Approximate values from a learned model for known or invented materials (not calculations):

the YGa/ZnTe(001) contact was studied in ML-r²SCAN with HSE06 band edges (remark: this method failed a lab check), where its electron injection barrier equals 0.9 eV.
the ReSi/AlN(000-1) contact was studied in ML-r²SCAN with HSE06 band edges (remark: this method failed a lab check), where its electron injection barrier equals 1.8 eV.
the TaPd3/AlP(001) contact was studied in ML-r²SCAN with HSE06 band edges (remark: this method failed a lab check), where its electron injection barrier equals 0.8 eV.
the NbPtSi/AlGaN2(10-10) contact was studied in ML-r²SCAN with HSE06 band edges (remark: this method failed a lab check), where its electron injection barrier equals 1.8 eV.